Estimated by a model fitted to DFT

P-4m2 AlInAs2(100) [zincblende (110)] on Cmcm AgCuS(010) by ML-r2SCAN+rVV10 → work of separation 0.9 J/m²
Cmcm SrSn(010) on P63/m AcCl3(10-10) by ML-r2SCAN+rVV10 (remark: this method failed a lab check: work of separation) → work of separation 0.4 J/m²
Ag₃AsS₃(112̄0) [R3c] on top of Ca₄As₂O(101) [I4/mmm] by ML-r2SCAN+rVV10 → work of separation 1.3 J/m²
Cu₃VSe₄(100) [P4̄3m] on top of BiOI(001) [P4/nmm] by ML-r2SCAN+rVV10 → work of separation 0.5 J/m²
YIr₂(110) [Fd3̄m] on top of CdF₂(110) [Fm3̄m] by ML-r2SCAN+rVV10 (remark: this method failed a lab check: work of separation) → work of separation 2.5 J/m²
K(110) on a HfSi(210) substrate by ML-r2SCAN+rVV10 (remark: this method has passed no lab check, and failed one on pairs that react) → work of separation 0.9 J/m²
NiSi(001) [Pnma] on top of TaRu(101) [P4/mmm] by ML-r2SCAN+rVV10 → work of separation 4.1 J/m²
SrNbO₃(010) [Pnma] on top of KMgH₃(100) [Pm3̄m] by ML-r2SCAN+rVV10 (remark: this method failed a lab check: work of separation) → work of separation 1.1 J/m²
Pm-3m NbRh3(110) on P63/mmc Nb4AlC3(0001) by ML-r2SCAN+rVV10 → work of separation 5.2 J/m²
MnIr(110) [P4/mmm] on top of Pt₆Si₅(001) [P2₁/m] by ML-r2SCAN+rVV10 → work of separation 4 J/m²
Pd(100) [Fm3̄m] on top of Co₂MnSi(110) [Fm3̄m] by ML-r2SCAN+rVV10 → work of separation 4.4 J/m²
TlBr(110) [Pm3̄m] on top of LuN(100) [Fm3̄m] by ML-r2SCAN+rVV10 → work of separation 0.6 J/m²
PtO₂(100) [Pnnm] on top of SrHCl(001) [P4/nmm] by ML-r2SCAN+rVV10 → work of separation 0.6 J/m²
Fddd SrN6(001) on R-3m Cs2O(0001) by ML-r2SCAN+rVV10 → work of separation 0.3 J/m²
P-3m1 TiSe2(0001) on Pm-3m Cu3Au(111) by ML-r2SCAN+rVV10 → work of separation 1.1 J/m²
La(111) on SrMoO4(112) (scheelite structure) by ML-r2SCAN+rVV10 (remark: this method failed a lab check: a work of adhesion's change between two substrates) → work of separation 1.7 J/m²